Estimated by a model fitted to DFT

Compound, Functional, Remark, Result
ruthenium dioxide (100)/Ni3Ge (100) interface, surrogate r2SCAN+rVV10, -, work per unit area to separate the interface into two free surfaces 2.91 J m⁻²
interface between tantalum (110) and TiAl-ended Ti3AlC (001), surrogate r2SCAN+rVV10, "this method has passed no lab check, and failed one on pairs that react", reversible work per unit area to separate the interface into two free surfaces 3.58 J m⁻²
interface between potassium (110) and VSi-ended trivanadium silicide (001), surrogate r2SCAN+rVV10, "this method has passed no lab check, and failed one on pairs that react", reversible work per unit area to separate the interface into two free surfaces 1.1 J m⁻²
interface between cobalt aluminide (110) and ditungsten carbide (111), surrogate r2SCAN+rVV10, "this method has passed no lab check, and failed one on pairs that react", reversible work per unit area to separate the interface into two free surfaces 3.53 J m⁻²
interface between magnesium (0001) and lanthanum oxyorthosilicate (100), surrogate r2SCAN+rVV10, this method failed a lab check: a work of adhesion's change between two substrates, reversible work per unit area to separate the interface into two free surfaces 0.86 J m⁻²
Im-3m Nb(110) on P63/mmc Zr(10-11), surrogate r2SCAN+rVV10, -, work per unit area to separate the interface into two free surfaces 3.84 J m⁻²
diyttrium carbide (0001)/ScPd3 (111) interface, surrogate r2SCAN+rVV10, -, work per unit area to separate the interface into two free surfaces 3.08 J m⁻²
C2/m Pt3Si(110) on P63/mmc Er(0001), surrogate r2SCAN+rVV10, -, work per unit area to separate the interface into two free surfaces 4.53 J m⁻²